## CoSc3Si3 in Pnma, single Co ↔ Si site swap, charge: 0
ML-r²SCAN results
energy to exchange two nearby atoms: 1.82 eV

## H2LiNO3S in Pca21, single S ↔ Li site swap, charge: 0
ML-r²SCAN results
energy to exchange two nearby atoms: 4.62 eV

## Ba4BiSb3O12 in R-3, Ba and Sb on each other's sites, charge: 0
ML-r²SCAN results
energy to exchange two nearby atoms: 2.89 eV

## Al4Se2SiTe6 in R3m, single Te ↔ Al site swap, charge: 0
ML-r2SCAN+rVV10 results
energy to exchange two nearby atoms: 2.55 eV